| Formula | Symmetry | Case | Theory | Remark | Result |
|---|---|---|---|---|---|
| amorphous Si12Ge4Te84 | - | - | ML-DFT-HSE06 | a learned potential made the glass | estimated band gap (tail states excluded) 1.34 eV |
| Bi3SbS | Pnma | (211) surface | ML-r2SCAN+rVV10 | - | vacuum work function 4.13 eV |
| monoclinic Dy2MgS4 (310) surface | C2/m | - | ML-r2SCAN+rVV10 | 4f levels left out | ionization potential (IP) 5.93 eV |
| rhombohedral Sr2Cu16Zn | R3m | - | ML-DFT-r2SCAN | - | ρ(300 K) 10.9 uOhm cm |
| AlHfLa2 | Fm-3m | - | ML-DFT-r2SCAN | - | shear modulus 27.4 GPa |
| tetragonal CaSc4ZnSbRh | P4mm | - | ML-r2SCAN+rVV10 | - | shear modulus 38.7 GPa |
| trigonal Ni2Cr4O9 (01-12) surface | P-3c1 | - | ML-r2SCAN+rVV10 | - | vacuum work function 5.14 eV |
| trigonal KMnCrF6 | P-31c | - | ML-r2SCAN+U | without LO-TO splitting | ω_max(Γ) 562 1/cm |
| glassy Si18Al11.5Y8.8O52.5N9.3 | - | - | ML-DFT-r2SCAN | a learned potential made the glass | energy of formation per atom -2.87 eV atom⁻¹ |
| ZnxCd1−xSe (x = 0.625)/InP heterojunction grown on InP(001) | - | - | ML-HSE06 + SOC | this method failed a lab check | valence band offset ΔE_v (positive if lower in InP) -0.33 eV |
| orthorhombic Pd4AlSi (130) surface | Pmc21 | - | ML-DFT-r2SCAN | - | vacuum work function 4.78 eV |
| MgSc16Mo3N16 | P-6c2 | - | ML-DFT-PBEsol | - | shear modulus 138 GPa |